Learned estimates of DFT results for materials that may not exist:

formula  theory  remark  result
3C-SiC–a-SrO interface  ML-r2SCAN with hybrid band edges  a learned potential made the glass; this method failed a lab check  conduction band offset (SrO minus 3C-SiC) 1.71 eV
amorphous Y2Si2O7 on 4H-SiC  ML-r2SCAN with hybrid band edges  a learned potential made the glass; this method failed a lab check  conduction band offset (Y2Si2O7 minus 4H-SiC) 1.56 eV
InGaAs2–a-Sc0.7Zr0.3O1.65 interface  ML-r2SCAN with hybrid band edges  a learned potential made the glass; this method failed a lab check  conduction band offset (Sc0.7Zr0.3O1.65 minus InGaAs2) 2.66 eV
1L MoS2–a-Ge0.6Si0.4O2 interface  ML-r2SCAN with hybrid band edges  a learned potential made the glass; this method failed a lab check  conduction band offset (Ge0.6Si0.4O2 minus MoS2) 1.63 eV